Surrogate-model predictions

a film of LaCu2(10-11) on V3B2(201) was studied in estimated r2SCAN+rVV10, where its work of separation equals 3.16 J/m².

Within estimated r2SCAN+rVV10, I-42d AgGaS2(101) on Fm-3m MgSe(100) is found to have a work of separation of 0.43 J/m².

Within estimated r2SCAN+rVV10, P63/mmc Ti2AlN(0001) on I41/amd Mo2N(101) is found to have a work of separation of 4.67 J/m².

Within estimated r2SCAN+rVV10, P213 RuSi(100) on R-3m LaCuO2(11-20) is found to have a work of separation of 1.3 J/m².

Within estimated r2SCAN+rVV10, a film of Ra(110) on YRh2(111) is found to have a work of separation of 1.68 J/m².

Within estimated r2SCAN+rVV10, a film of NdPt2(111) on WC(10-10) is found to have a work of separation of 3.72 J/m².

Within estimated r2SCAN+rVV10, a film of Ta5B6(010) on 4H SiC(10-10) (remark: this method failed a lab check: work of separation) is found to have a work of separation of 3.68 J/m².

a film of LiTa3O8(110) on Bi4Si3O12(110) was studied in estimated r2SCAN+rVV10, where its work of separation equals 0.66 J/m².